Values estimated by a neural network for possibly hypothetical materials (not calculations).

With ML-HSE06, we obtain for FrSeO2F (P-4) a predicted Eg of 5.50 eV.

Calculations on cubic NaSrCrH6 (F-43m, #216) with ML-HSE06 yield a predicted Eg of 4.77 eV.

Calculations on Sc2Te2Se (Imm2) with ML-HSE06+D3 yield a predicted Eg of 0.71 eV.

Calculations on tetragonal ZnIn2GeAs4 (I-42m, #121) with ML-HSE06 yield a predicted Eg of 0.63 eV.

Calculations on tetragonal Ba24TiSn7O40 (I-4m2, #119) with ML-HSE06 yield a predicted Eg of 3.73 eV.

Calculations on Sc2NbN3 (Pmn21) with ML-HSE06 yield a predicted Eg of 0.04 eV.

With ML-HSE06, we obtain for monoclinic Eu2GaO3F (C2, #5) a predicted Eg of 1.21 eV.

Calculations on orthorhombic LiAsN2 (Pnma, #62) with ML-HSE06 yield a predicted Eg of 3.63 eV.